Machine-learning estimates, not calculations

| Crystal | Theory | Remark | Work of separation per unit area [J m⁻²] |
|---|---|---|---|
| Pm-3m ScPt3(100) on Cmmm BiTi8O7(010) | estimated r2SCAN+rVV10 | - | 3.19 |
| tetragonal ZrO2(001) with a Ni2B(211) overlayer | estimated r2SCAN+rVV10 | this method failed a lab check: work of separation | 1.47 |
| YScO3(100) with a TlCl(100) overlayer | estimated r2SCAN+rVV10 | - | 0.35 |
| TaC(100) with a WP2(010) overlayer | estimated r2SCAN+rVV10 | - | 1.48 |